Surrogate-model predictions

Task: estimate the ML-r²SCAN+rVV10 result for Rb2NaInCl6 in Fm-3m.
Answer: hole mass 2.2 m_e

Q: What does ML-DFT-r2SCAN give for SrCuSnTe3 in P-1?
A: The predicted band gap is 0.1 eV.